Surrogate-model predictions

When In(101)/YTaO4(−111) is calculated with ML-predicted r2SCAN+rVV10 (remark: this method failed a lab check: a work of adhesion's change between two substrates), the interfacial cleavage energy is 0.46 J m⁻².
We ran ML-predicted r2SCAN+rVV10 on TiTe2(0001)/Pd3P2S8(0001) (remark: this method failed a lab check: work of separation) and found that its work of separation (WoS) is 0.13 J m⁻².
When I4/mmm TaNi2(110) on Pm-3m TmTl(111) is calculated with ML-predicted r2SCAN+rVV10, the work of separation (WoS) is 2.95 J m⁻².
We ran ML-predicted r2SCAN+rVV10 on body-centered cubic W(100)/NiMnSb(111) and found that its work of separation (WoS) is 4.26 J m⁻².
We ran ML-predicted r2SCAN+rVV10 on HoRh(110)/TaSe3(001) and found that its work of separation (WoS) is 2.14 J m⁻².
When Hf2S(10-10)/Ca3GeO(110) is calculated with ML-predicted r2SCAN+rVV10 (remark: this method failed a lab check: work of separation), the work of separation (WoS) is 1.86 J m⁻².
When ThO2(111)/PtS(100) is calculated with ML-predicted r2SCAN+rVV10, the work of separation (WoS) is 1.15 J m⁻².
We ran ML-predicted r2SCAN+rVV10 on W(110)/C54-type TiSi2(001) (remark: this method has passed no lab check, and failed one on pairs that react) and found that its interfacial cleavage energy is 4.72 J m⁻².
We ran ML-predicted r2SCAN+rVV10 on CaO(100)/CoAsS(010) and found that its work of separation (WoS) is 0.55 J m⁻².
We ran ML-predicted r2SCAN+rVV10 on Pm-3m YMg(100) on P63/mmc Ti3SiC2(0001) and found that its work of separation (WoS) is 3.5 J m⁻².
We ran ML-predicted r2SCAN+rVV10 on V2AlC(0001)/MgBr2(0001) (remark: this method failed a lab check: work of separation) and found that its work of separation (WoS) is 0.31 J m⁻².
When Mg2NF(100)/BaBr2(001) is calculated with ML-predicted r2SCAN+rVV10, the work of separation (WoS) is 0.52 J m⁻².
When AlWO4(20-1)/CsCl(110) is calculated with ML-predicted r2SCAN+rVV10, the work of separation (WoS) is 0.34 J m⁻².
We ran ML-predicted r2SCAN+rVV10 on Cu2GeTe3(010)/Bi2Se3(0001) (remark: this method failed a lab check: work of separation) and found that its work of separation (WoS) is 0.24 J m⁻².
We ran ML-predicted r2SCAN+rVV10 on P63/mcm Y5Si3(0001) on Im-3m Ta(111) and found that its work of separation (WoS) is 3.89 J m⁻².
We ran ML-predicted r2SCAN+rVV10 on Pm-3n Nb3Ge(110) on Fm-3m PbS(111) (remark: this method failed a lab check: work of separation) and found that its work of separation (WoS) is 2.71 J m⁻².
When Ga2Te5(121)/InP(100) is calculated with ML-predicted r2SCAN+rVV10, the work of separation (WoS) is 0.91 J m⁻².
When In(101)/AlF3(11−20) is calculated with ML-predicted r2SCAN+rVV10 (remark: this method failed a lab check: a work of adhesion's change between two substrates), the interfacial cleavage energy is 0.24 J m⁻².
We ran ML-predicted r2SCAN+rVV10 on Au(110)/NbB(001) and found that its work of separation (WoS) is 3.21 J m⁻².
When HfIr3(111)/Ti3Se4(10-10) is calculated with ML-predicted r2SCAN+rVV10, the work of separation (WoS) is 2.46 J m⁻².
We ran ML-predicted r2SCAN+rVV10 on Re(0001)/Mo-terminated MoB2(0001) (remark: this method has passed no lab check, and failed one on pairs that react) and found that its interfacial cleavage energy is 5.22 J m⁻².
When YNiBi(110)/Na2O(110) is calculated with ML-predicted r2SCAN+rVV10, the work of separation (WoS) is 1.06 J m⁻².
We ran ML-predicted r2SCAN+rVV10 on AgInS2(101)/HgCdTe2(100) [zincblende (110)] and found that its work of separation (WoS) is 0.58 J m⁻².
We ran ML-predicted r2SCAN+rVV10 on FePd(001)/TiTc(100) and found that its work of separation (WoS) is 5.97 J m⁻².